Approximate values: calculated results with some random noise added.

The approximate HSE06 data give the complex binding energy for neutral pair from neutral constituents (positive if bound) for the C-H pair (C$_{\mathrm{N}}$–H$_{\mathrm{i}}$) in disilicon dinitride oxide (Cmc2$_{1}$) as 5.16 eV.
According to approximate HSE06, the E$_{m}$ (3D) for Hf$_{\mathrm{i}}$ diffusion in fluorite-type calcium fluoride (Fm$\bar{3}$m, q = +2, unpaired electrons: 2) equals about 2.83 eV.
As for Si migration by the interstitial mechanism in GaP (F-43m, zinc-blende, charge +2), the E$_{m}$ (3D) with approximate HSE06 comes out at about 0.96 eV.
Checked the approximate r2SCAN E$_{a}$ for diffusion for the Mo–vacancy pair moving on the Pt sublattice in platinum and got 2.7 eV.
For the metastable (2+/+) level relative to the valence band maximum of the Hf-N pair (Hf$_{\mathrm{Zr}}$–N$_{\mathrm{O}}$) in monoclinic zirconia, approximate r2SCAN yields about 2.38 eV.
We consider Co(0001) on Sr-ended SrZrO3(101) (orthorhombic perovskite structure), for which the approximate r2SCAN+rVV10 with HSE06 band edges electron injection barrier is 1.7 eV.
